Surrogate-model predictions

estimated HSE06 predicts that a complex of Al substituting for Si and a Na_i interstitial in diamond cubic Si (space group Fd-3m) has an energy gain upon Al_Si(-1) + Na_i(+1) → Al_Si–Na_i(0) of 0.57 eV.
estimated HSE06 predicts that Si on the Hf site next to interstitial Co in monoclinic HfO2 (space group P21/c) has a fixed-charge binding energy (q = -3) of 0.85 eV.